Estimates for ideal, clean interfaces

cubic ScPt (110)/cubic AuZn (110)
functional: estimated r2SCAN+rVV10
work of separation: 2.64 J/m²